The following values are all machine-learning estimates of the named functional's results, rather than calculations or measurements. Some random noise has been added.

Applied to RuAl (110) on Hf-ended SrHfO3 (101) with O at a coverage of 0.60 ML trapped beneath the film (remark: not checked against measurements), estimated r2SCAN gives the work of separation after relaxation as 1.0 J/m2.
With the estimated r2SCAN+rVV10 functional, the work of separation (relaxed, with the impurity staying on whichever surface gives the lower energy) for the Bi (0001)/W-ended WC (0001) junction incorporating H impurities at 1.1e15 cm⁻² (remark: this method has passed no lab check, and failed one on pairs that react) works out to 0.8 J/m2.
The entry for the Cu (111)/Sr-ended SrMoO3 (001) stack with C at an areal density of 3.8 nm^-2 between the layers (remark: this method has passed no lab check, and failed one on pairs that react) records the estimated r2SCAN+rVV10 work of separation (relaxed, with the impurity staying on whichever surface gives the lower energy) as 1.7 J/m2.
Next is TiN (001) on Nb2O5 (111) with 7.9 atoms/nm² of F trapped beneath the film (remark: this method failed a lab check: a work of adhesion's change between two substrates), where estimated r2SCAN+rVV10 puts the separation energy per unit area (after relaxation, impurity kept on the side that minimizes the energy) at 0.9 J/m2.
Estimated relaxed work of separation (cost per unit area of detaching the film, with the impurity on the more favourable face) for a layer of Pt (111) on a substrate of Ta3N5 (110) with 8.0 F atoms per square nanometre sandwiched between them (remark: this method failed its lab check) (estimated r2SCAN+rVV10): 1.14 J/m2.
The predicted interfacial work of separation for the interface between RuAl (110) and YB2 (10-11) containing 1.4e15 atoms/cm² of H (remark: this method has passed no lab check, and failed one on pairs that react), using estimated r2SCAN+rVV10, is 1.82 J/m2.
Estimated r2SCAN+rVV10 predicts the work of separation for MgGa2O4 (001) coated with Au (001), with 5.8e14 atoms/cm² of Al at the boundary (remark: this method failed a lab check: a work of adhesion's change between two substrates) to be 1.4 J/m2.
Estimated r2SCAN puts the film-substrate work of separation (including relaxation, with the impurity remaining on the surface where it is more stable) for the K (110)/MgO (110) boundary decorated with 2.17 ML of Cl (remark: not checked against measurements) at about 0.05 J/m2.
